Learned estimates of DFT results for materials that may not exist (not first-principles results):

1. Ti$_{4}$InSbN$_{2}$ [P6$_{3}$mc, hexagonal]: ML-r²SCAN absorption cross section per unit volume of a small sphere in water from 700 to 1350 nm 5.2 μm²/μm³
2. Sr$_{3}$Cu$_{2}$Ir [P$\bar{3}$m1, trigonal]: ML-r²SCAN absorption cross section per unit volume of a small sphere in water from 700 to 1350 nm 7.8 μm²/μm³
3. Mn$_{5}$Ga$_{2}$Co$_{3}$Si$_{10}$ [Pmc2$_{1}$, orthorhombic]: ML-r²SCAN absorption cross section per unit volume of a small sphere in water from 700 to 1350 nm 4.4 μm²/μm³
4. Ni$_{12}$Pd$_{2}$Ge$_{7}$ [P$\bar{6}$, hexagonal]: ML-r²SCAN absorption cross section per unit volume of a small sphere in water from 700 to 1350 nm 5.7 μm²/μm³
5. AuTiWRh [P4mm, tetragonal]: ML-r²SCAN absorption cross section per unit volume of a small sphere in water from 700 to 1350 nm 3.5 μm²/μm³
6. BaScCo$_{4}$ [F$\bar{4}$3m, cubic]: ML-r²SCAN absorption cross section per unit volume of a small sphere in water from 700 to 1350 nm 4.1 μm²/μm³
7. Ta$_{3}$Ge$_{4}$Ga [P4/mmm, tetragonal]: ML-r²SCAN absorption cross section per unit volume of a small sphere in water from 700 to 1350 nm 4.4 μm²/μm³
8. N2AuAs6Ga [C2/m]: ML-r²SCAN absorption cross section per unit volume of a small sphere in water from 700 to 1350 nm 3.1 μm²/μm³